# Predictions of a model fitted to DFT for known or invented materials (not calculations)

With an ML model of a dielectric-dependent hybrid+SOC, we obtain for La0.5Y0.5Al0.5In0.5O3/BaZr0.75Ge0.25O3, pseudomorphic on GdScO3(001) (remark: this method failed a lab check) a conduction band offset E_c(second layer) − E_c(first layer) of -1.05 eV.

Calculations on Sr0.5Pb0.5HfO3/BaZrO3, pseudomorphic on Ba0.5Sr0.5Hf0.25Sn0.75O3(001) with an ML model of a dielectric-dependent hybrid+SOC (remark: this method failed a lab check) yield a conduction band offset E_c(second layer) − E_c(first layer) of -0.15 eV.

With an ML model of a dielectric-dependent hybrid+SOC, we obtain for La0.5Bi0.5Sc0.5Y0.5O3/PbSnO3, pseudomorphic on PbHfO3(001) (remark: this method failed a lab check) a conduction band offset E_c(second layer) − E_c(first layer) of -1.05 eV.

With an ML model of a dielectric-dependent hybrid+SOC, we obtain for YScO3/BiScO3 on La0.5Y0.5Al0.25Sc0.75O3(001) (remark: this method failed a lab check) a conduction band offset E_c(second layer) − E_c(first layer) of -2.19 eV.

With an ML model of a dielectric-dependent hybrid+SOC, we obtain for β-Al1.5In0.25Ga0.25O3/β-Al0.75Ga1.25O3 on β-AlGaO3(−201) (remark: this method failed a lab check) a conduction band offset E_c(second layer) − E_c(first layer) of -0.38 eV.

Calculations on SrHfO3/BaTiO3 on K0.5Ag0.5NbO3(001) with an ML model of a dielectric-dependent hybrid+SOC (remark: this method failed a lab check) yield a conduction band offset E_c(second layer) − E_c(first layer) of -2.37 eV.

Calculations on NaSbO3/AgSbO3 on CaTiO3(001) with an ML model of a dielectric-dependent hybrid+SOC (remark: this method failed a lab check) yield a conduction band offset E_c(second layer) − E_c(first layer) of -1.22 eV.

With an ML model of a dielectric-dependent hybrid+SOC, we obtain for Sr0.5Pb0.5Sn0.75Ti0.25O3/NaNbO3, pseudomorphic on AgTa0.75Nb0.25O3(001) (remark: this method failed a lab check) a conduction band offset E_c(second layer) − E_c(first layer) of -1.42 eV.

With an ML model of a dielectric-dependent hybrid+SOC, we obtain for AgNbO3/PbSnO3, pseudomorphic on PbZrO3(001) (remark: this method failed a lab check) a conduction band offset E_c(second layer) − E_c(first layer) of 0.50 eV.

With an ML model of a dielectric-dependent hybrid+SOC, we obtain for β-AlIn0.5Ga0.5O3/β-Al1.5In0.25Ga0.25O3 on β-In0.5Ga1.5O3(010) (remark: this method failed a lab check) a conduction band offset E_c(second layer) − E_c(first layer) of 0.76 eV.

With an ML model of a dielectric-dependent hybrid+SOC, we obtain for β-(Al0.75In0.25)2O3/β-(Al0.625Ga0.375)2O3, pseudomorphic on β-Al0.75In0.25GaO3(001) (remark: this method failed a lab check) a conduction band offset E_c(second layer) − E_c(first layer) of 0.27 eV.

With an ML model of a dielectric-dependent hybrid+SOC, we obtain for KTa0.5Sb0.5O3/PbGeO3 on Ba0.5Pb0.5TiO3(001) (remark: this method failed a lab check) a conduction band offset E_c(second layer) − E_c(first layer) of -3.03 eV.

With an ML model of a dielectric-dependent hybrid+SOC, we obtain for NaTaO3/KNbO3, pseudomorphic on PbTiO3(001) (remark: this method failed a lab check) a conduction band offset E_c(second layer) − E_c(first layer) of -1.14 eV.

With an ML model of a dielectric-dependent hybrid+SOC, we obtain for β-Al0.5Ga1.5O3/β-Al1.25Ga0.75O3 on β-Ga2O3(−201) (remark: this method failed a lab check) a conduction band offset E_c(second layer) − E_c(first layer) of 0.69 eV.

With an ML model of a dielectric-dependent hybrid+SOC, we obtain for Sr0.5Pb0.5Hf0.5Sn0.5O3/SrHf0.5Ti0.5O3, pseudomorphic on BaSn0.5Ge0.5O3(001) (remark: this method failed a lab check) a conduction band offset E_c(second layer) − E_c(first layer) of -0.41 eV.

Calculations on LaLuO3/Ba0.5Sr0.5Hf0.25Ti0.75O3, pseudomorphic on Ba0.5Pb0.5SnO3(001) with an ML model of a dielectric-dependent hybrid+SOC (remark: this method failed a lab check) yield a conduction band offset E_c(second layer) − E_c(first layer) of -3.37 eV.